Estimated by a model fitted to DFT

[ML-predicted r2SCAN+rVV10] tetragonal VNi3 (101)/tetragonal Nb3B2 (110) stack: interfacial work of separation = 5.39 J/m²
[ML-predicted r2SCAN+rVV10] Co (0001) on C40-type TaSi2 (11−21) (remark: this method has passed no lab check, and failed one on pairs that react): interfacial work of separation = 4.22 J/m²
[ML-predicted r2SCAN+rVV10] CsCl-type TbZn (100)/orthorhombic RuB2 (001) stack: interfacial work of separation = 4.01 J/m²
[ML-predicted r2SCAN+rVV10] cubic Fe3O4 (100)/loellingite FeAs2 (101) stack (remark: this method failed a lab check: work of separation): interfacial work of separation = 1.84 J/m²
[ML-predicted r2SCAN+rVV10] body-centered tetragonal In (101)/tetragonal Sr2Nb5O9 (001) stack: interfacial work of separation = 0.91 J/m²
[ML-predicted r2SCAN+rVV10] rock-salt LiF (100)/tetragonal PbTiO3 (100) stack: interfacial work of separation = 1.31 J/m²
[ML-predicted r2SCAN+rVV10] La (001) on TiO2-ended cubic perovskite-type BaTiO3 (001) (remark: this method failed a lab check: a work of adhesion's change between two substrates): interfacial work of separation = 2.54 J/m²
[ML-predicted r2SCAN+rVV10] orthorhombic NiGe (101)/rhombohedral NaYS2 (0001) stack (remark: this method failed a lab check: work of separation): interfacial work of separation = 0.55 J/m²